This document contains no calculations or measurements, only machine-learned estimates of what each named method would give. Some random noise has been added.

Q: What is the ML-r²SCAN separation energy per unit area (after relaxation, impurity kept on the side that minimizes the energy) for the Pd(111)/BaO(001) interface after the addition of N at 7.5 atoms per nm² (remark: not checked against measurements)? A: 0.57 J/m2.
Result for TiN(001) bonded to Ti-terminated Ti3AlC2(0001) with Mg at an areal density of 9.2 nm^-2 in between (remark: not checked against measurements), ML-r²SCAN level, relaxed separation work: 1.37 J/m2.
Applied to a layer of Rh(111) on a substrate of YF3(010) with a sheet density of 1.2e15 P atoms per cm² sandwiched between them (remark: this method failed a lab check: a work of adhesion's change between two substrates), ML-r2SCAN+rVV10 gives the relaxed film-substrate work of separation as 0.46 J/m2.
We report the ML-r²SCAN relaxed separation work for β-gallia-structured Al2O3(100) coated with Sb(0001), with 10.2 atoms/nm² of Si at the boundary (remark: not checked against measurements) as 0.19 J/m2.
Entry for Ta(110) on BaO(110) with 1/3 ML of N between them (remark: this method failed a lab check: a work of adhesion's change between two substrates): ML-r2SCAN+rVV10 work of separation = 1.8 J/m2.
The predicted relaxed separation energy per unit area for an interface holding an amount of S equivalent to 0.38 ML between Ag(111) and YB6(111) (remark: not checked against measurements), using ML-r²SCAN, is about 0.2 J/m2.
For Ta(110) in contact with NaCl(001) across an interface containing 11.0 atoms of O per square nanometre (remark: not checked against measurements), the work of separation (relaxed separated slabs minus the joined interface, per unit area, with the impurity on its preferred side) at the ML-r²SCAN level of theory is about 0.1 J/m2.
Density functional theory with ML-r2SCAN+rVV10 puts the relaxed separation work (lower of the values for leaving the impurity on the film or on the substrate) for a film of Ga(010) on corundum-structured Al2O3(01-12) with N at a coverage of 1.29 ML at the interface (remark: this method failed a lab check: a work of adhesion's change between two substrates) at about 1.91 J/m2.
